## pseudocubic C<sub>3</sub>P<sub>4</sub>(100)
ML-RPBE results
RPBE adsorption energy of OH: -0.24 eV

## amorphous Al0.6Pr0.4O1.5 on Si
ML-r2SCAN with hybrid band edges results
remark: a learned potential made the glass; this method failed a lab check; 4f levels left out
conduction-band offset ΔE<sub>c</sub> (insulator minus the semiconductor): 1.81 eV

## cubic ScAl<sub>3</sub>(110)/t-HfO<sub>2</sub>(100)
ML-r2SCAN+rVV10 with HSE06 band edges results
remark: this method failed a lab check
n-type barrier height: 1.60 eV

## TlGe<sub>2</sub>SbTe<sub>2</sub>Se<sub>2</sub> (P4, #75)
ML-r2SCAN results
E<sub>f</sub>: -0.17 eV per atom

## Pt<sub>2</sub>In<sub>2</sub>S<sub>7</sub> (Fd-3m, #227)
ML-r2SCAN results
electron effective mass m*: 0.56 m₀

## ScMg<sub>2</sub>Zn<sub>9</sub> (R-3m, #166)
ML-r2SCAN results
average linear thermal expansion coefficient at 300 K: 19.4 ppm/°C

## NaSmSe<sub>2</sub> (R-3m, #166), Zr<sub>Sm</sub> defect
ML-r2SCAN+rVV10 with HSE06 band edges results
remark: further charges may be stable; 4f levels left out
(+/0) donor level above the valence band: 2.06 eV

## In (I4/mmm, #139), Rh in dilute solid solution
ML-r2SCAN results
solution energy referenced to the solute's elemental chemical potential: -0.12 eV